Compound; Symmetry; Case; Theory; Remark; Result
triclinic W₁₂H₉N₅PtO₂; P-1, no. 2; -; ML-r2SCAN+rVV10; -; heat of formation -0.4 eV/atom
orthorhombic Ca₅Ge₂P₆; Pbam, no. 55; gadolinium substituting for calcium, in the growth regime where the defect forms most readily; ML-r2SCAN with HSE06 band edges; further charges may be stable; defect formation energy E^f for a mid-gap Fermi level 0.1 eV
amorphous As34Sn30Se36; -; -; an ML model of a learned potential; -; mass per unit volume 5.1 g/cm³
monoclinic B₅IrSi₃O₁₅; P2₁/m, no. 11; (100) surface; ML-r2SCAN meta-GGA; -; E_vac − E_VBM 6.6 eV
amorphous GeSiO4 on monolayer MoSe2; -; -; ML-r2SCAN with hybrid band edges; "a learned potential made the glass; this method failed a lab check"; conduction band discontinuity ΔEc (positive if higher in GeSiO₄) 1.3 eV
HfCrPt; Amm2; -; ML-r2SCAN meta-GGA; -; predicted E_gap 0.0 eV
rhombohedral Ni₂PdTiO₆; R3, no. 146; -; ML-r2SCAN+U; without LO-TO splitting; ω_max(Γ) 685 1/cm
monoclinic ScNpO₄; P2₁, no. 4; (021) surface; ML-r2SCAN meta-GGA; -; γ_surf 1.0 J m⁻²
rhombohedral NaSr₂Au₄; R-3m, no. 166; (11-20) surface; ML-RPBE; -; E_ads of OH (RPBE) -1.1 eV
YAlCuIrSe5; Pnma; (001) surface, from the bulk band edges; ML-HSE06 hybrid DFT; -; E_vac − E_VBM 5.8 eV
orthorhombic NaNbN₂; Pna2₁, no. 33; temperature: 300; ML-r2SCAN meta-GGA; -; lattice contribution to the thermal conductivity at 300 K (directional average, single isotope per element, r2SCAN + BTE) 8 W/m-K
amorphous Si24Ta44Te32; -; -; ML-r2SCAN+rVV10; a learned potential made the glass; Young's modulus E 68 GPa
rhombohedral Ba₂Zr₇O₁₆; R-3, no. 148; aluminum substituting for zirconium; ML-HSE06 hybrid DFT; further charges may be stable; trap level Et − Ev (0/-1) 1.0 eV
solid solution of lithium in silver at a temperature of 850 K; -; -; ML-r2SCAN meta-GGA; -; Gibbs energy of GB segregation -0.1 eV
Th2CAs; Fd-3m; -; ML-r2SCAN meta-GGA; -; heat of formation -1.0 eV/atom
CaW in contact with a-Al₂O₃; -; -; ML-r2SCAN meta-GGA; a learned potential made the glass; work per unit area to separate the interface without relaxation 2.5 J m⁻²
monoclinic Tm₆Ge₄Te₁₂Se₃; C2/m, no. 12; calculated at 300 K; ML-r2SCAN+rVV10; -; phonon thermal conductivity of the isotopically pure crystal 1.3 W/m-K
orthorhombic Ca₃In₂P₄; Pnnm, no. 58; -; ML-r2SCAN meta-GGA; -; ε∞ 9
monoclinic V₄Cu₂OF₄; P2/m, no. 10; -; ML-r2SCAN meta-GGA; -; intraband plasma frequency 2.0 eV
monoclinic Hf₂Sn₃GeO₁₂; Pc, no. 7; -; ML-r2SCAN meta-GGA; -; shear modulus G 99 GPa
junction between MgS₀.₃₁₂₅Se₀.₆₈₇₅ and InP grown on Zn₀.₃₇₅Mg₀.₆₂₅Se(001); -; -; ML-HSE06+SOC; this method failed a lab check; conduction band discontinuity ΔEc (positive if higher in InP) -0.8 eV
orthorhombic La₃PdO₂; Immm, no. 71; -; ML-r2SCAN meta-GGA; -; ρ(300 K) 47 micro-ohm cm
amorphous hafnium tellurium oxide (Hf₀.₈₂Te₀.₁₈O₂); -; -; ML-r2SCAN meta-GGA; a learned potential made the glass; low-frequency dielectric constant 18
triclinic Rb₃Mg₂In₄AgS₁₀; P-1, no. 2; -; ML-r2SCAN meta-GGA; -; ε∞ 4.4